Task: estimate the ML-BEEF-vdW, on RPBE's structures result for the (111) surface plane of Cu6Fe5 in Cmmm, orthorhombic.
Answer: adsorption energy of S by BEEF-vdW -1.93 eV